amorphous silicon-carbon-nitrogen-oxygen (22 at.% Si, 54 at.% C, 14 at.% N and 10 at.% O, mass density 2.543 g cm⁻³) by ML-r2SCAN+rVV10 (remark: a learned potential made the glass) → Young's modulus E 208 GPa
La solute in hcp Co at 550 K by ML-DFT (r2SCAN) → ΔG_seg (bulk → GB) -1.81 eV
amorphous calcium-iridium-boron (27 at.% Ca, 9 at.% Ir and 64 at.% B) by ML-DFT (r2SCAN) (remark: a learned potential made the glass) → formation energy -0.25 eV per atom
interface of β-AlGaO₃ with β-AlIn₀.₅Ga₀.₅O₃ (substrate: β-Al₂O₃(010)) by an ML model of a dielectric-dependent hybrid with spin–orbit coupling (remark: this method failed a lab check) → barrier height for holes going from β-AlGaO₃ to β-AlIn₀.₅Ga₀.₅O₃ -0.07 eV
a-Al₁₉Hf₉.₁Zr₈.₄O₆₃.₅ by ML-r2SCAN+rVV10 (remark: a learned potential made the glass) → formation energy -3.47 eV per atom
amorphous germanium-antimony-sulfur (23 at.% Ge, 5 at.% Sb and 72 at.% S) by an ML model of a learned potential → ρ 2.53 g/cm³
(111) Nb5 Sb2 Tl1 surface (I4/mcm, No. 140) by ML-DFT (r2SCAN) → work function 4.03 eV
Cd1 Ge1 S1 Te2 Zn1 (R3m, No. 160), In atom occupying a Cd lattice site by ML-r2SCAN+rVV10 with HSE06 band edges (remark: further charges may be stable) → trap level Et − Ev (0/-1) 0.86 eV
amorphous gallium-germanium-selenium (13 at.% Ga, 8 at.% Ge and 79 at.% Se) by ML-r2SCAN with HSE06's shift (remark: a learned potential made the glass; this method failed a lab check) → predicted band gap energy by the Tauc method 1.46 eV
Ge3 La3 Li1 (C2/m, No. 12) by ML-DFT (r2SCAN) → shear modulus 36.0 GPa
Ca9 Mg3 O32 P8 (C2/m, No. 12) by ML-hybrid DFT (HSE06) → predicted band gap 7.10 eV
monoclinic MgGeO₃ (110) grown on cubic ZrO₂ (111) by ML-r2SCAN+rVV10 (remark: this method failed a lab check) → separation work 1.25 J m⁻²